Surrogate-model predictions

According to surrogate r2SCAN+rVV10, PtSn2(110) grown on CuAu3(110) has a work of separation of 1.9 J/m^2.
At the surrogate r2SCAN+rVV10 level, Pbcn BiVO4(010) on Pnma Sr2Ge(100) shows a work of separation of 1.2 J/m^2.
According to surrogate r2SCAN+rVV10, R-3m Ba3Nb2O8(01-12) on Pmn21 Cu2CdSiS4(010) has a work of separation of 0.6 J/m^2.
At the surrogate r2SCAN+rVV10 level, RuAl(111) grown on Ti3Al(0001) shows a work of separation of 5.2 J/m^2.
According to surrogate r2SCAN+rVV10, the interface between Hf(0001) and ZnF2(110) (remark: this method failed a lab check: a work of adhesion's change between two substrates) has a work of separation of 1.9 J/m^2.
According to surrogate r2SCAN+rVV10, bcc W(110) grown on Nb3Sn(110) has a work of separation of 5 J/m^2.
At the surrogate r2SCAN+rVV10 level, IrO2(110) grown on NiSb2(010) shows a work of separation of 1.8 J/m^2.
According to surrogate r2SCAN+rVV10, ThS2(100) grown on BaZrO3(110) has a work of separation of 1.1 J/m^2.
At the surrogate r2SCAN+rVV10 level, Si(111) grown on SnSb2Te4(0001) shows a work of separation of 1 J/m^2.
At the surrogate r2SCAN+rVV10 level, TbAs(100) grown on YPd3(100) shows a work of separation of 2.8 J/m^2.
According to surrogate r2SCAN+rVV10, ε-GaSe(0001) grown on YF3(101) has a work of separation of 0.3 J/m^2.
According to surrogate r2SCAN+rVV10, NbTe4(100) grown on Ge(110) (remark: this method failed a lab check: work of separation) has a work of separation of 0.8 J/m^2.
According to surrogate r2SCAN+rVV10, Ti5Se4(100) grown on ZrAl3(101) has a work of separation of 1.4 J/m^2.
At the surrogate r2SCAN+rVV10 level, PdF4(110) grown on BP(111)B shows a work of separation of 5.1 J/m^2.
At the surrogate r2SCAN+rVV10 level, Ag(110) grown on Ni3S2(10-11) shows a work of separation of 1.4 J/m^2.
At the surrogate r2SCAN+rVV10 level, ScRh3(110) grown on Ca2GeO4(010) (remark: this method failed a lab check: work of separation) shows a work of separation of 1.6 J/m^2.